Approximate values from a learned model for possibly hypothetical materials (not simulated directly).

Q: What does ML-r2SCAN+rVV10 with HSE06 band edges give for R-3 In6WO12 (11-20) covered by P4_2/mnm IrO2 (100) (remark: this method failed a lab check)?
A: The electron barrier is 1.14 eV.

Q: What does ML-r2SCAN+rVV10 with HSE06 band edges give for P6_3/mmc MoS2 (0001) covered by P6/mmm YCo5 (10-10) (remark: this method failed a lab check)?
A: The electron barrier is 0.63 eV.

Task: estimate the ML-r2SCAN result for a-Co88Zr5P4Ni3 (remark: a learned potential made the glass).
Answer: formation energy 0.02 eV/atom

Q: What does ML-r2SCAN give for Ti3NbPd2 (P4/mmm)?
A: The predicted band gap is 0.00 eV.

Task: estimate the ML-r2SCAN+rVV10 result for 2L-MoOSe (remark: this method failed a lab check).
Answer: work of separation 0.346 J/m²

Task: estimate the ML model of the study of a defect (r2SCAN+rVV10, against HSE06's band edges) result for H_i in CdAl2SiSb4 (I-42m) (remark: further charges may be stable).
Answer: defect's formation energy in mid-gap, under the growth that favours it 1.56 eV

Task: estimate the ML-r2SCAN with HSE06 band edges result for V_O in C2H13NO12Se2U (P-1) (remark: further charges may be stable).
Answer: transition level above valence band (0/-1) 3.97 eV

Task: estimate the ML-r2SCAN+rVV10 result for non-crystalline Nb2O5-SiO2-La2O3 (molar ratio 81.5:14.8:3.7) (remark: a learned potential made the glass).
Answer: density 4.11 g/cm³